Rough figures, taken from calculations and perturbed at random.

The approximate HSE06 number for the solute segregation energy ΔE_seg referenced to a bulk-like site in Si of substitutional N on Ge or Si sites at the Si0.5Ge0.5/Si(111) interface (1.95 × 10¹⁴ atoms per square centimeter) (remark: another sort of site lies lower; the alloy is an ordered stand-in) is about -0.14 eV.
For vacancy-assisted diffusion of substitutional germanium on titanium sites in anatase titania (I41/amd, -4 charge state) (remark: The r2SCAN search in 96 sites also met a path whose top is at only about 2.0 eV), the energy of the highest saddle point for an impurity jump expected from approximate r2SCAN is about 2.30 eV.
Evaluating the conduction band offset of Al0.75Ga0.25As0.5625P0.4375 with respect to GaAs for GaAs/Al0.75Ga0.25As0.5625P0.4375 on GaAs(001) with approximate HSE06+SOC gives 0.25 eV.
This section concerns substitutional Pb on Ge or Si sites at the Si0.5Ge0.5/Si(110) interface (1.19 × 10¹⁴ atoms per square centimeter) (remark: the alloy is an ordered stand-in), whose solute segregation energy ΔE_seg referenced to a bulk-like site in Si in approximate HSE06 is 0.0 eV.
Checked the approximate HSE06 (3+/+) thermodynamic transition level below the conduction band edge for Si on Al's site next to a vacancy of O in θ-Al2O3 (C2/m) (remark: Si_Al–v_O(+3) has rearranged away from the named sites) and got 4.2 eV.
Modelling a-Y0.33Si0.67/Si interface model 4 with As_Si in plane 3 (site 3, 4 Si in the first shell) with approximate r2SCAN (VASP, relaxed), one finds that the electron barrier height shift is about -0.58 eV.
The approximate HSE06 binding energy of the complex (F_i[+] + H_i[-] -> (F_i–H_i)[0], positive means attraction) for the F_i-H_i associate in diamond cubic silicon is 0.96 eV.
For zirconia covered by CaIr (remark: a learned potential made the glass), the unrelaxed work of separation expected from approximate r2SCAN is about 3.18 J/m².
The relative solute energy in bulk Si0.5Ge0.5 (solute in bulk Si taken as zero) obtained with approximate r2SCAN for substitutional Be on Ge or Si sites at the Si0.5Ge0.5/Si(110) interface (1.19 × 10¹⁴ atoms per square centimeter) (remark: the alloy is an ordered stand-in) is about -0.7 eV.
Result for the N_O-V_O associate in rutile stannic oxide (P42/mnm), approximate r2SCAN level, minimum computed energy of the pair at 4.76 Å relative to the pair at its shortest separation (total charge +1): 1.11 eV.
